Machine-learning estimates, not calculations

formula, functional, remark, work of separation [J/m²]
Fm-3m ScSe(100) on Pm-3m KZnF3(110), ML-predicted r2SCAN+rVV10, this method failed a lab check: work of separation, 1.32